# A fitted model's guesses for real and hypothetical materials (not simulated directly)

When the GaSb2 (100) surface (space group Pna21) is calculated with ML-r²SCAN, the IP is 4.68 eV.